Estimates from a network trained on simulations for materials that may not exist (not simulated directly).

ML-r2SCAN+rVV10 run on WO2(111) with a Bi(0001) overlayer (remark: this method failed a lab check) finished: separation work = 0.63 J/m²